Learned estimates of DFT results for known or invented materials (not calculations).

We ran ML-r²SCAN+rVV10 on a-Si-B-O-N (cation ratio Si:B = 71:29, N/(N+O) = 0.25) (remark: a learned potential made the glass) and found that its formation energy is -2.31 eV atom⁻¹. When a-AlHfTiOx (Al:Hf:Ti = 42:37:21) is calculated with ML-r²SCAN+rVV10 (remark: a learned potential made the glass), the formation energy is -3.44 eV atom⁻¹. We ran ML-r²SCAN+rVV10 on a-La–Ge–As–Se (8 at.% La, 10 at.% Ge, 22 at.% As and 60 at.% Se) (remark: a learned potential made the glass) and found that its formation energy is -0.31 eV atom⁻¹. We ran ML-r²SCAN+rVV10 on a-SiGaOx (Si:Ga = 72:28) (remark: a learned potential made the glass) and found that its formation energy is -2.68 eV atom⁻¹.